Rough figures, taken from calculations and perturbed at random

1. monoclinic ZrO2 (space group P21/c), complex of a Mg_Zr substitution and substitutional nitrogen on the oxygen sublattice: approximate HSE06 (remark: the host may rearrange around N_O(+3)) binding energy (positive if they attract) (Mg_Zr(0) + N_O(+3) → Mg_Zr–N_O(+3)) 3.63 eV